Rough figures, taken from calculations and perturbed at random.

Method: approximate HSE06 + spin-orbit coupling; property: valence band offset ΔE$_v$ (positive if lower in GaAs$_{0.5}$P$_{0.5}$); structure: the GaAs$_{0.375}$P$_{0.5}$Sb$_{0.125}$/GaAs$_{0.5}$P$_{0.5}$ heterojunction, strained to AlP (001); value: 0.23 eV.
Checked the approximate HSE06 + spin-orbit coupling valence band offset ΔE$_v$ (positive if lower in In$_{0.5}$Al$_{0.1875}$Ga$_{0.3125}$As) for InP/In0.5Al0.1875Ga0.3125As on InP(110) and got about -0.3 eV.
Here the valence band offset ΔE$_v$ (positive if lower in Hg$_{0.125}$Cd$_{0.25}$Mg$_{0.625}$Te) for the InSb/Hg$_{0.125}$Cd$_{0.25}$Mg$_{0.625}$Te heterojunction, strained to InSb (110) is given by approximate HSE06 + spin-orbit coupling as 1.2 eV.
The approximate HSE06 + spin-orbit coupling number for the valence band offset ΔE$_v$ (positive if lower in GaSb) of the In$_{0.0625}$Al$_{0.5}$Ga$_{0.4375}$As$_{0.1875}$Sb$_{0.8125}$/GaSb heterojunction, strained to InAs$_{0.8125}$P$_{0.1875}$ (001) is -0.2 eV.
Density functional theory with approximate HSE06 + spin-orbit coupling puts the valence band offset ΔE$_v$ (positive if lower in Zn$_{0.3125}$Cd$_{0.6875}$Se) for the MgS$_{0.375}$Se$_{0.625}$/Zn$_{0.3125}$Cd$_{0.6875}$Se heterojunction, strained to InP (001) at about -0.99 eV.
System: Si/Si0.75Ge0.25 on Si(001); functional: approximate HSE06 + spin-orbit coupling; valence band offset ΔE$_v$ (positive if lower in Si$_{0.75}$Ge$_{0.25}$): -0.30 eV.
In the case of In0.0625Ga0.9375P/Al0.0625Ga0.9375As0.3125P0.6875 on In0.125Ga0.875P(001), the valence band offset ΔE$_v$ (positive if lower in Al$_{0.0625}$Ga$_{0.9375}$As$_{0.3125}$P$_{0.6875}$) from approximate HSE06 + spin-orbit coupling is about -0.01 eV.
The short answer is that the approximate HSE06 + spin-orbit coupling valence band offset ΔE$_v$ (positive if lower in In$_{0.75}$Al$_{0.125}$Ga$_{0.125}$As) for In0.625Al0.375As0.375P0.625/In0.75Al0.125Ga0.125As on In0.875Al0.125P(001) is about -0.3 eV.
The entry for AlAs0.75Sb0.25/Al0.5Ga0.5As0.9375Sb0.0625 on GaAs(001) records the approximate HSE06 + spin-orbit coupling valence band offset ΔE$_v$ (positive if lower in Al$_{0.5}$Ga$_{0.5}$As$_{0.9375}$Sb$_{0.0625}$) as about 0.09 eV.
With the approximate HSE06 + spin-orbit coupling functional, the valence band offset ΔE$_v$ (positive if lower in Ge) for the In$_{0.25}$Al$_{0.75}$As$_{0.375}$P$_{0.625}$/Ge heterojunction, strained to GaAs (110) works out to -1.38 eV.
Approximate HSE06 + spin-orbit coupling puts the valence band offset ΔE$_v$ (positive if lower in Al$_{0.75}$Ga$_{0.25}$As) for the In$_{0.4375}$Al$_{0.5625}$P/Al$_{0.75}$Ga$_{0.25}$As heterojunction, strained to Al$_{0.75}$Ga$_{0.25}$As (110) at -0.40 eV.
This section concerns the InAs$_{0.25}$P$_{0.75}$/In$_{0.3125}$Al$_{0.6875}$As heterojunction, strained to InP (001), whose valence band offset ΔE$_v$ (positive if lower in In$_{0.3125}$Al$_{0.6875}$As) in approximate HSE06 + spin-orbit coupling is -0.13 eV.
This section concerns the Si/Si$_{0.125}$Ge$_{0.875}$ heterojunction, strained to Si$_{0.75}$Ge$_{0.25}$ (110), whose valence band offset ΔE$_v$ (positive if lower in Si$_{0.125}$Ge$_{0.875}$) in approximate HSE06 + spin-orbit coupling is -0.74 eV.
